Approximate values from a learned model for materials that may not exist (not calculations):

crystal  theory  remark  density [g/cm³]
amorphous Sn65Zr19Sb16 oxide  ML-r2SCAN+rVV10  a learned potential made the glass  6.2
amorphous Sr–Li–La–O–N (34.8 at.% Sr, 18 at.% Li, 5.2 at.% La, 23.1 at.% O and 18.9 at.% N)  ML-r2SCAN+rVV10  a learned potential made the glass  4.2
amorphous FePtP (atomic ratio Fe:Pt:P = 85:9:6)  ML-DFT-r2SCAN  a learned potential made the glass  8.7
amorphous Sn–Zn–Al–Ga–O (17.2 at.% Sn, 12.9 at.% Zn, 5.1 at.% Al, 3.9 at.% Ga and 60.9 at.% O)  ML-r2SCAN+rVV10  a learned potential made the glass  5.9
amorphous ZrFeBP (atomic ratio Zr:Fe:B:P = 33:26:28:13)  ML-DFT-r2SCAN  a learned potential made the glass  6.3
amorphous HfTeSe (atomic ratio Hf:Te:Se = 16:39:45)  ML-r2SCAN+rVV10  a learned potential made the glass  5.9
amorphous As23Sb37Si12Se28  ML-r2SCAN+rVV10  a learned potential made the glass  4.9
amorphous Al–Zr–Si–O–N (18.5 at.% Al, 13.8 at.% Zr, 7.1 at.% Si, 42.4 at.% O and 18.2 at.% N)  ML-r2SCAN+rVV10  a learned potential made the glass  4.0
amorphous C82Ge18 oxide  ML-r2SCAN+rVV10  a learned potential made the glass  3.0
amorphous In79Si18Zn3 oxide  ML-r2SCAN+rVV10  a learned potential made the glass  6.1
amorphous Sb33Ge46Se21  ML-r2SCAN+rVV10  a learned potential made the glass  5.4
amorphous Hf–Si–Al–O (18.7 at.% Hf, 8.6 at.% Si, 7.3 at.% Al and 65.5 at.% O)  ML-r2SCAN+rVV10  a learned potential made the glass  6.5